The following values are all machine-learning estimates of the named functional's results, rather than calculations or measurements. Some random noise has been added.

Estimated relaxed work of separation for Cu(111) on TiN(001) (rock salt structure) with an amount of C equivalent to 1/2 ML trapped beneath the film (remark: this method has passed no lab check, and failed one on pairs that react) (ML-r2SCAN+rVV10): 1.59 J/m².
What does ML-HSE06 give for the pair dissociation energy (energy needed to split the neutral pair into isolated neutral defects) of the nearest-neighbour configuration of the V_Te defect and one Mn atom in an interstitial position in zinc-blende CdTe? 1.20 eV.
We report the ML-HSE06 defect-pair binding energy for the nearest-neighbour configuration of one Ca atom in place of a host Y atom and Bi substituting for Y in Y2O3 (Ia-3) (remark: all defects neutral) as about 3.87 eV.
With the ML-HSE06 functional, the complex binding energy (sum of the two neutral formation energies minus that of the neutral pair) for germanium with the Mn_Ge substitutional defect sitting right next to one Ta atom in an interstitial position works out to 2.7 eV.
When the 1NN complex of H at an interstitial site with C on the Al sublattice in rhombohedral LaAlO3 (remark: all defects neutral) is treated with ML-HSE06, the pairwise binding energy is 2.6 eV.
